ML estimates for possibly hypothetical materials

We ran ML-r2SCAN+rVV10 with HSE06 band edges on a RuAl(110) coating on YTaO₄(010) and found that its barrier height ΦBn is 1.18 eV.